A fitted model's guesses for known or invented materials (not calculations):

a-Si0.64Hf0.36O1.687N0.209
functional: ML-r2SCAN
remark: a learned potential made the glass
static relative permittivity: 8

orthorhombic CuMg2O3 (space group Immm), pair of Mg_Cu and Cu_Mg antisite defects, charge: 0
functional: ML-r2SCAN
formation energy of a pair of neighbouring anti-site defects: 0.4 eV